Estimated by a model fitted to DFT

Crystal  Symmetry  System  Method  Remark  Result
monoclinic HfO2  -  beryllium–fluorine complex (Be_Hf–F_O)  estimated HSE06  shallow levels aren't counted  transition level above valence band (+1/-1) 1.13 eV
4H-SiC  P63mc  Ga on Si's site next to interstitial N  ML-HSE06  -  binding energy (positive if they attract) (Ga_Si(0) + N_i(+2) → Ga_Si–N_i(+2)) 1.15 eV
θ-Al2O3  C2/m  molybdenum interstitial migration, +6 charge state  ML-r2SCAN  -  migration barrier 2.52 eV
α-quartz SiO2  P3221  vacancy of O next to interstitial Cr  ML-HSE06  -  binding energy (positive if they attract) (v_O(0) + Cr_i(0) → v_O–Cr_i(0)) 1.19 eV